Estimated by a model fitted to DFT

compound  theory  remark  work of separation [J m⁻²]
P63/mmc Zr(0001) on I41/amd TiO2(101)  surrogate r²SCAN+rVV10  this method failed a lab check: work of separation  2.77
cubic RbCl(100) covered by monoclinic NbSb2(10-1)  surrogate r²SCAN+rVV10  this method failed a lab check: work of separation  0.22
cubic Mo(110) covered by orthorhombic YGe3(001)  surrogate r²SCAN+rVV10  -  3.43
tetragonal Ta3B2(100) covered by hexagonal Tb(0001)  surrogate r²SCAN+rVV10  -  3.89